Estimates, from a fitted model

Table. ML-estimated bandgap [eV].
CuIn2SiSe2: 1.12
Ca3.35Pr0.6534Mg0.0066Bi3: 0.28
CaSn(GeO3)2 (C2/c): 3.59
MnSbS: 1.08
H4C0.8La0.2N2O (P-421m, tetragonal): 5.47
GaSb0.98As0.02: 0.66
CaB12: 0.91
Li2Mn0.1In1.9Te6Ge: 1.21
In0.995Se0.995N0.0092C0.0008: 1.30
Ca3.39Ho0.61Bi3: 0.28
MnBi0.8Sb1.2Te4: 0.11
Y4AlSbS9: 2.14
RbLaS2O8: 7.49
Ca2ScVO6: 2.57
Cu1.9475Tl0.1025Mn0.98Sn0.99Se4 (I-42m, tetragonal): 1.21
MnHO1.5S0.5: 3.14
KAg5Te3: 0.60
TeRuS: 0.84
Cd0.8Zn0.2Hg4Te5: 0.17
Cd3PbSe4O12 (P-1): 4.02
LaTl2P2S7: 2.79
K3Co2Sb0.97La0.03O6: 2.22
Li0.92Tl0.08F: 8.26
Bi1.3Sb0.7Se3: 0.75
LiFeF3: 4.68
SrBr2O7H2: 5.14
Ag2SnSeS2: 1.34
CsPb2Cl2.6Br2.4: 4.05
MgCd2As2: 0.64
Na2CuTe3P: 1.35
Ba2CaWS6: 1.71
Cs2Li3Sc3Mo6O25: 3.81